Estimates, from a fitted model

Columns: ML-estimated Young's modulus [GPa]; ML-estimated shear modulus [GPa]
Hf₄AlC₃ 315 136
SiGe₄N₄H₁₀ 28.7 11.5
Mn₀.₉Ti₀.₁ 196 79
Ba₀.₉₂Ni₄Sb₇.₇₇Sn₄.₂₃ 110 43.4
AlAu 118 42.5
Zr₂.₂₆Ni₂Al₀.₇₄ 130 45.6
Ti₀.₉₂W₀.₀₈C 475 199
Ag₂Te₀.₉₁Se₀.₀₉ 35.5 13.3
LaO₆ 41.3 15.4
Co₂MoSi₄ 258 98
YbMg₂As₀.₀₆Bi₁.₉₄ 59 24.1
Ca₃Al₂ 49.1 20.3
Na2Ta7H27C9 63 25.8
Hf₀.₁₈Zr₀.₈₂ 105 39.2
Ti0.61Zr0.39C 425 177
half-Heusler ZrCoAs 235 93
NdNbTaTiVC₅ 367 151
Ta₀.₄Fe₀.₆ 272 101
Ta₀.₅₂₉₂Nb₀.₀₁₀₈Fe₀.₃Mg₀.₁₆ (R-3m) 205 76
NaSi₀.₅₅Ge₀.₄₅ 30.4 12.5
Sc₀.₃Fe₂.₇ 185 71
Ti₀.₇₈V₀.₂₂C 473 198
Hf₀.₁₂Zr₀.₈₈Zn₂ 157 61
Al0.8Co6.32W0.8536Ti0.0264 262 99